According to ML-r2SCAN, Hf3Ga20 [Cmmm] has a 12 component of the elastic stiffness tensor in Voigt notation of 57 GPa.

At the ML-r2SCAN level, Sr4TeMoO10 [Pnma] shows a 12 component of the elastic stiffness tensor in Voigt notation of 58 GPa.

At the ML-r2SCAN level, MnRh5Al4 [P4/mmm, #123] shows a 12 component of the elastic stiffness tensor in Voigt notation of 131 GPa.

According to ML-r2SCAN, CdCrS4 [P2/m, #10] has a 12 component of the elastic stiffness tensor in Voigt notation of 44 GPa.

According to ML-r2SCAN, LiBa3NbO6 [R-3c, #167] has a 12 component of the elastic stiffness tensor in Voigt notation of 65 GPa.

At the ML-r2SCAN level, C5Mo3 [P4/mmm, #123] shows a 12 component of the elastic stiffness tensor in Voigt notation of 162 GPa.

At the ML-r²SCAN+U level, Y2AlSbO7 [Imma, #74] shows a 12 component of the elastic stiffness tensor in Voigt notation of 116 GPa.

According to ML-r2SCAN, ZrPd3In4 [Cmce, #64] has a 12 component of the elastic stiffness tensor in Voigt notation of 86 GPa.